## LiYBe7Te9 [P63mc, #186]
ML-r2SCAN+rVV10 and r2SCAN results
electron polaron mass: 0.50 m₀

## Fe15Ni17 [R-3m, #166]
ML-DFT (r2SCAN) results
Debye temperature θD: 455 K

## RbNaY2S4 [P212121, #19]
ML-r2SCAN+rVV10 results
DOS effective mass md* of the conduction band: 1.00 m₀

## Ca6AsP2I3 [C2/m, #12]
ML-r2SCAN+rVV10 shifted to the HSE06 gap results
direct absorption onset at α = 1 μm⁻¹: 2.65 eV